Rough figures, taken from calculations and perturbed at random

| formula | case | method | remark | binding energy of the complex (> 0 is attractive) for Sr_Hf^{×} + W_Hf^{••} -> (Sr_Hf-W_Hf)^{••} [eV] |
|---|---|---|---|---|
| monoclinic HfO2 | Sr–W defect pair (Sr_Hf–W_Hf) | approximate HSE | the host may rearrange around Sr_Hf–W_Hf(+2); the host may rearrange around Sr_Hf(0) | 0.09 |